Estimated by a model fitted to DFT

Pd (001)/AlN (11−20); surrogate r²SCAN+rVV10 (remark: this method failed its lab check); interfacial work of separation: 2.46 J m-2
I4/mmm WSi2(001) on Pmn21 Cu3AsS4(110); surrogate r²SCAN+rVV10 (remark: this method failed a lab check: work of separation); interfacial work of separation: 1.55 J m-2
Ce (001)/B-terminated TiB2 (0001); surrogate r²SCAN+rVV10 (remark: this method has passed no lab check, and failed one on pairs that react); interfacial work of separation: 5.1 J m-2
Ba3SnO (110) deposited on CaNb2O6 (010); surrogate r²SCAN+rVV10 (remark: this method failed a lab check: work of separation); interfacial work of separation: 0.97 J m-2
ScPt3 (111) deposited on LiNbO2 (0001); surrogate r²SCAN+rVV10 (remark: this method failed a lab check: work of separation); interfacial work of separation: 1.54 J m-2
hexagonal YSi2 (10-11) deposited on WP2 (111); surrogate r²SCAN+rVV10; interfacial work of separation: 2.11 J m-2
Ge (100) deposited on MgAl2C2 (0001); surrogate r²SCAN+rVV10; interfacial work of separation: 1.2 J m-2
Fm-3m Ir(110) on P63/mmc LiO(10-10); surrogate r²SCAN+rVV10 (remark: this method failed a lab check: work of separation); interfacial work of separation: 0.99 J m-2
Fe (110) deposited on Pt (111); surrogate r²SCAN+rVV10; interfacial work of separation: 5.06 J m-2
W (110)/Ta2C (01−12); surrogate r²SCAN+rVV10 (remark: this method has passed no lab check, and failed one on pairs that react); interfacial work of separation: 4.33 J m-2
P63/mcm Hf5Si3(10-10) on Fm-3m Ag(111); surrogate r²SCAN+rVV10; interfacial work of separation: 2.92 J m-2
VB (001) deposited on ZrSi2 (021); surrogate r²SCAN+rVV10; interfacial work of separation: 3.77 J m-2
PrScO3 (100) deposited on Mg2NF (101); surrogate r²SCAN+rVV10; interfacial work of separation: 1.35 J m-2
P63/mmc Co(0001) on P63/mmc Hf(0001); surrogate r²SCAN+rVV10; interfacial work of separation: 4.68 J m-2
YGe (010) deposited on Mo3Te4 (01-12); surrogate r²SCAN+rVV10; interfacial work of separation: 1.18 J m-2
Ra (110) deposited on V3Si (110); surrogate r²SCAN+rVV10; interfacial work of separation: 1.73 J m-2
ZrSiS (001) deposited on Y2C3 (100); surrogate r²SCAN+rVV10; interfacial work of separation: 1.5 J m-2
I-42d AgInSe2(101) on P42/mnm ZnF2(110); surrogate r²SCAN+rVV10; interfacial work of separation: 0.66 J m-2
SrHg (100) deposited on YRh2 (100); surrogate r²SCAN+rVV10; interfacial work of separation: 2.3 J m-2
Ga2Se3 (010) deposited on NaTmS2 (10-14); surrogate r²SCAN+rVV10; interfacial work of separation: 0.62 J m-2
P63/mmc Co(10-10) on R-3 Pd20Te7(01-12); surrogate r²SCAN+rVV10; interfacial work of separation: 2.72 J m-2
Fe4N (111) deposited on HoHg (110); surrogate r²SCAN+rVV10; interfacial work of separation: 3.1 J m-2
CuGaSe2 (110) deposited on YNiBi (110); surrogate r²SCAN+rVV10; interfacial work of separation: 1.33 J m-2
TiSi (001) deposited on AgCu2PS4 (010); surrogate r²SCAN+rVV10 (remark: this method failed a lab check: work of separation); interfacial work of separation: 1.2 J m-2
I-4 ZnIn2Se4(001) on Amm2 BaTiO3(100); surrogate r²SCAN+rVV10; interfacial work of separation: 1.08 J m-2
NbB (111) deposited on VN (100); surrogate r²SCAN+rVV10; interfacial work of separation: 3.24 J m-2
Al (110) deposited on Li2S (110); surrogate r²SCAN+rVV10 (remark: this method failed a lab check: work of separation); interfacial work of separation: 0.85 J m-2
FePt (001) deposited on ThO2 (111); surrogate r²SCAN+rVV10 (remark: this method failed a lab check: work of separation); interfacial work of separation: 1.55 J m-2
LaTe (100) deposited on Pd3S (111); surrogate r²SCAN+rVV10; interfacial work of separation: 2.37 J m-2
Fd-3m ScNi2(111) on Fd-3m ZrMo2(111); surrogate r²SCAN+rVV10; interfacial work of separation: 4.84 J m-2
Pm-3m YPt3(100) on P63/mmc NiSb(10-11); surrogate r²SCAN+rVV10; interfacial work of separation: 3.43 J m-2
Cu2CdSnTe4 (101) deposited on RbDyO2 (10-14); surrogate r²SCAN+rVV10; interfacial work of separation: 0.57 J m-2